# Approximate values from a learned model (not calculations)

| compound | space group | system | method | remark | result |
|---|---|---|---|---|---|
| Mg₆Cd₃HgTe₁₀ | Amm2 | neutral Hg monovacancy, mercury-rich environment | ML-r2SCAN+rVV10 | - | defect formation enthalpy ΔH_f 2.11 eV |
| Zr₄C₃(010) slab | Imm2 | - | ML-RPBE | - | DFT-RPBE adsorption energy E_ads of O -2.96 eV |
| SrSc₂(SeO₃)₄ | P1̄ | Mg at the Sc position, optimal growth conditions for forming the defect | ML-r2SCAN with HSE06 band edges | further charges may be stable | defect formation energy E^f for a mid-gap Fermi level -0.36 eV |
| Sc₂Ag₃As₃ | Pmmm | - | ML-r2SCAN | - | bulk modulus K 90 GPa |
| Mg₃As₂ | P6₃/mmc | T = 300 K | ML-r2SCAN+rVV10 | - | lattice thermal conductivity without isotope scattering 2.13 W/(m·K) |
| Hf₅Ge₃ on top of Ga₂AsP(110) | - | - | ML-r2SCAN | - | specific interfacial energy 0.41 J/m² |
| Zr3P | Pnma | (001) surface | ML-r2SCAN | - | vacuum work function 3.63 eV |
| Pb₂FeInO₆ | P4/mmm | - | ML-r2SCAN+U | - | Drude plasma energy ħΩ_p 2.35 eV |